formula & space group & system & theory & remark & result \\
\hline
Sm(HCO2)3 & R3m & - & ML-r2SCAN+rVV10 & - & mean electron effective mass 1.35 electron masses \\
amorphous Sr40Zr35Fe25 oxide & - & - & ML-DFT-r2SCAN & a learned potential made the glass & static dielectric constant 16.0 \\
LaSc$_{2}$CuW$_{3}$O$_{14}$ & P2$_{1}$/c & - & ML-DFT-r2SCAN & - & shear modulus 54 GPa \\
ScCrTaO$_{6}$ & P4$_{2}$nm & - & ML-r2SCAN+U & - & mean electron effective mass 5.0 electron masses \\
SbTaO5 & Pnma & - & ML-DFT-r2SCAN & - & mean electron effective mass 0.55 electron masses \\
HfZnGa$_{4}$Al$_{10}$ & P4/mmm & - & ML-DFT-r2SCAN & - & plasma energy in r2SCAN 7.18 eV \\
BiIn$_{31}$N$_{32}$ & Pm-3m & - & ML-DFT-r2SCAN & - & bulk modulus 182 GPa \\
MgCa$_{4}$O$_{5}$ & C2/m & - & ML-DFT-HSE06 & - & formation energy -2.92 eV per atom \\
Ge2CeMnO6 & C2/m & - & ML-r2SCAN+U & - & hole mass 29.6 m_e \\
ordered Cd$_{0.5}$Zn$_{0.5}$Te & I-42d & lithium substituting for zinc, in the growth limit that most favours this defect & ML-r2SCAN+rVV10 with HSE06 band edges & further charges may be stable & formation energy with Fermi level in mid gap -0.02 eV \\
amorphous 94ZrO$_{2}$·6BaO & - & - & ML-DFT-r2SCAN & a learned potential made the glass & static dielectric constant 23.1 \\
ScTcCa2Sn2 & R3m & - & ML-DFT-r2SCAN & - & predicted band gap 0.00 eV \\